{"formula": "HfSe₃(001) (P2₁/m) on top of InP(111)A (F4̄3m), fit 2", "xc": "ML-r2SCAN+rVV10 with HSE06 band edges", "valence offset (film less substrate) [eV]": -0.31}
{"formula": "TiS₂(0001) (P3̄m1) on top of BaTe₃(101) (P4̄2₁m), fit 2", "xc": "ML-r2SCAN+rVV10 with HSE06 band edges", "valence offset (film less substrate) [eV]": 0.05}